These calculated values have been blurred a little, so none is exact

- monoclinic ZrO2, C substituting for O: approximate HSE06 (remark: the host may rearrange around C_O(+4)) transition level above valence band (+4/+3) 2.91 eV
- 4H-carborundum, vanadium incorporated on the Si sublattice next to Cl incorporated on the C sublattice: approximate hybrid DFT (HSE06) transition level above valence band (+2/+1) 2.23 eV
- hafnon, HfSiO4, first-neighbour pair formed by the V_O defect and a vacant O site: approximate HSE06 0/-2 level relative to the VBM 6.3 eV
- 2H-AlN, single N interstitial next to Y on the Al sublattice: approximate HSE06 E(+1/0) − E_VBM 1.95 eV
- zinc-blende CdTe, Ga on Cd's site next to a vacancy of Te: approximate HSE06 thermodynamic +1/-1 level above the valence band 1.55 eV
- tungstenite (WS2) in P63/mmc, nearest-neighbour pair of a vacancy left by a missing S atom and one Cl atom in place of a host S atom: approximate HSE06 ε(0/-1) above the valence band maximum 1.51 eV
- silicon, V_Si vacancy: approximate HSE06 thermodynamic charge transition level (+1/0) from the valence band -0.24 eV
- β-Si3N4, vacant N site adjacent to Si at a site normally held by N: approximate HSE06 transition level for +1/0 relative to the VBM 2.75 eV
- ZnTe in F-43m, Cl at a Te site: approximate HSE06 (remark: the host may rearrange around Cl_Te(-1)) +1/-1 charge-state transition energy above the VBM 1.69 eV
- Hf0.5Zr0.5O2 in hafnia's polar orthorhombic form, with Hf and Zr in alternate (001) planes, N occupying one O site immediately neighbouring one C atom in place of a host O atom: approximate HSE06 (remark: a level of C_O–N_O may be missing) ε(0/-1) referenced to the valence band edge 3.63 eV
- zinc-blende GaAs, first-neighbour pair formed by the V_As defect and substitutional Si on the Ga site: approximate HSE06 (remark: Si_Ga–v_As can rearrange into a lower defect) energy of the +2/0 transition above the valence band top 0.33 eV
- monoclinic HfO2, substitutional C on the O sublattice paired with Sn replacing a Hf atom: approximate HSE06 +4/+2 level, VBM-referenced 2.78 eV
- α-Al2O3, complex of C in place of one O atom and a C atom occupying an O site: approximate HSE06 (remark: C_O–C_O(-4) may not be converged; a level of C_O–C_O may be missing) -2/-4 level relative to the VBM 6.1 eV
- Si2N2O in Cmc21, N atom occupying an O site: approximate HSE06 +1/0 thermodynamic level (from VBM) 0.26 eV
- sphalerite (ZnS), complex of a vacant S site and substitutional Cl on the S site at nearest-neighbour separation: approximate HSE06 (remark: the host may rearrange around Cl_S–v_S(0)) location of ε(+1/0) above the valence band edge 2.39 eV
- β-Ga2O3, O vacancy beside a Mg atom occupying a Ga site: approximate HSE06 ε(+1/-1) referenced to the valence band edge 3.04 eV